Estimates, from a fitted model

# ML-estimated band gap [eV]; ML-estimated bulk modulus B [GPa]; ML-estimated high-frequency dielectric constant
W$_{0.8}$Mo$_{0.2}$O$_{2}$ is 0.98, 255, 7.2
BaYb$_{2}$Se$_{3.25}$Te$_{0.75}$ is 1.62, 52, 6.9
Hf$_{0.5}$Ta$_{0.6}$N$_{0.4}$O$_{1.5}$ is 1.23, 230, 6.8
Rb$_{0.15}$Cs$_{1.85}$AgI$_{3}$ is 3.65, 12.0, 3.3
InP$_{0.9}$Sb$_{0.1}$ is 1.12, 66, 10
CsTlO$_{2}$ is 2.31, 74, 4.6
Cs$_{3}$Sb$_{2}$Br$_{5.6}$Cl$_{3.4}$ (P$\bar{3}$m1) is 2.61, 13.8, 4.1
Sm0.9Tb0.1In3S6 is 1.15, 71, 7.8